{"formula": "glassy MgO-La2O3-HfO2-ZrO2 (25.3 mol% HfO2, 14.9 mol% La2O3 and 8 mol% ZrO2, balance MgO)", "xc": "ML-r²SCAN+rVV10", "remark": "a learned potential made the glass", "density [g/cm³]": 5.9}
{"formula": "glassy Te57S32Sn11", "xc": "ML-r²SCAN+rVV10", "remark": "a learned potential made the glass", "density [g/cm³]": 4.9}
{"formula": "glassy Al2O3-doped Ta2O5 (22 mol% Al2O3)", "xc": "ML-r²SCAN+rVV10", "remark": "a learned potential made the glass", "density [g/cm³]": 6.8}
{"formula": "amorphous Hf40Zr29Ta23Ti8 oxide", "xc": "ML-r²SCAN+rVV10", "remark": "a learned potential made the glass", "density [g/cm³]": 7.6}
{"formula": "amorphous In51Sn35Ge14 oxide", "xc": "ML-r²SCAN+rVV10", "remark": "a learned potential made the glass", "density [g/cm³]": 6.5}
{"formula": "glassy Te38Lu26Se22P14", "xc": "ML-r²SCAN+rVV10", "remark": "a learned potential made the glass", "density [g/cm³]": 6.4}
{"formula": "amorphous Si64Ca36 oxynitride with 30% N", "xc": "ML-r²SCAN+rVV10", "remark": "a learned potential made the glass", "density [g/cm³]": 2.8}
{"formula": "glassy TiO2-PbO-Al2O3 (25.6 mol% PbO and 11.1 mol% Al2O3, balance TiO2)", "xc": "ML-r²SCAN+rVV10", "remark": "a learned potential made the glass", "density [g/cm³]": 5.1}